ML-r2SCAN gives PdFr$_2$H$_4$ (I4/mmm) an E$_{ZPE}$ of 106 meV per atom.
ML-r2SCAN gives AlCaF$_6$ (Fm$\bar{3}$m) an E$_{ZPE}$ of 49 meV per atom.
ML-r2SCAN gives PtNa$_2$S$_2$ (Immm) an E$_{ZPE}$ of 34 meV per atom.
ML-r²SCAN+rVV10 predicts that Sr3N4 (Fdd2) has an E$_{ZPE}$ of 57 meV per atom.